Q: What does ML-r2SCAN+U give for a (101)-oriented tetragonal BaAs₂(P₂O₇)₂ surface (P4̄2c) (from the bulk band edges)?
A: The ionization potential is 7.60 eV.